Machine-learning estimates, not calculations

We ran surrogate r2SCAN+rVV10 on Zr3AlN(010) on NbSi2(10-10) and found that its work of separation is 3.9 J m⁻².
When MnF2(100) on CaMoO4(101) is calculated with surrogate r2SCAN+rVV10, the work of separation is 0.78 J m⁻².
We ran surrogate r2SCAN+rVV10 on YH2(110) on MgAg(110) and found that its work of separation is 1.38 J m⁻².
When Pm-3m FeCo(110) on P63/mmc Ru(10-11) is calculated with surrogate r2SCAN+rVV10, the work of separation is 5.01 J m⁻².